Surrogate-model predictions

Compound & Theory & Remark & W_sep [J/m^2] \\
\hline
Pm-3m Cu3Au(111) on R-3m TlBiTe2(01-12) & estimated r2SCAN+rVV10 & this method failed a lab check: work of separation & 1.26 \\
orthorhombic Cu3Ge(100) on an orthorhombic CoGe2(110) substrate & estimated r2SCAN+rVV10 & - & 2.31 \\
tetragonal Ir3Si(001) on a body-centered cubic Mo(100) substrate & estimated r2SCAN+rVV10 & - & 5.84 \\
orthorhombic Ni2Si(101) on a B32 LiGa(111) substrate & estimated r2SCAN+rVV10 & - & 1.95 \\
Pm-3m ZrRh3(100) on Pm-3m VRh3(110) & estimated r2SCAN+rVV10 & - & 5.3 \\
Cu3Au-type HfIr3(110) on a trigonal Sb2Te(0001) substrate & estimated r2SCAN+rVV10 & - & 3.14 \\
ε-Ni3N(11-21) on a hexagonal NbAu2(11-20) substrate & estimated r2SCAN+rVV10 & - & 3.87 \\
hexagonal HfB2(11-20) on a face-centered cubic Rh(100) substrate & estimated r2SCAN+rVV10 & - & 5.4 \\
Pt(001) on a CoO-terminated PtCoO2(01−11) substrate & estimated r2SCAN+rVV10 & this method has passed no lab check, and failed one on pairs that react & 2.87 \\
inverse perovskite Ti3InN(100) on a tetragonal Fe2B(101) substrate & estimated r2SCAN+rVV10 & - & 4.05 \\
MgCu2-type HfMo2(100) on a monoclinic ScNbO4(110) substrate & estimated r2SCAN+rVV10 & this method failed a lab check: work of separation & 2.38 \\
hexagonal LaZn5(10-10) on a rhombohedral As(0001) substrate & estimated r2SCAN+rVV10 & - & 1.4 \\
I41/amd TbPO4(110) on R-3c InF3(01-12) & estimated r2SCAN+rVV10 & - & 1.16 \\
cubic LaRh2(111) on a cubic NiAl(111) substrate & estimated r2SCAN+rVV10 & - & 3.28 \\
3C-Ag(110) on a tetragonal ZnSnP2(110) substrate & estimated r2SCAN+rVV10 & this method failed a lab check: work of separation & 1.47 \\
trigonal Ti3O(0001) on a hexagonal TaB2(0001) substrate & estimated r2SCAN+rVV10 & - & 7.98 \\
Ca(001) on a MgWO4(−111) substrate & estimated r2SCAN+rVV10 & this method failed a lab check: a work of adhesion's change between two substrates & 1.64 \\
P4/mmm TaRu(101) on Fm-3m HoAs(100) & estimated r2SCAN+rVV10 & - & 2.43 \\
P63/mmc Pt2B(0001) on Fm-3m CoSi2(111) & estimated r2SCAN+rVV10 & - & 3.31 \\
face-centered cubic Pt(110) on a cubic RhSi(110) substrate & estimated r2SCAN+rVV10 & - & 4.33 \\
Cu3Au-type NbIr3(100) on a hexagonal SrAgP(10-14) substrate & estimated r2SCAN+rVV10 & this method failed a lab check: work of separation & 2.82 \\
hexagonal Mg(10-10) on an orthorhombic CoGe2(110) substrate & estimated r2SCAN+rVV10 & - & 1.96 \\
hexagonal PdTe(0001) on a zircon-type CaCrO4(101) substrate & estimated r2SCAN+rVV10 & this method failed a lab check: work of separation & 0.57 \\
orthorhombic Nb2C(100) on a cubic Ir(100) substrate & estimated r2SCAN+rVV10 & - & 4.83 \\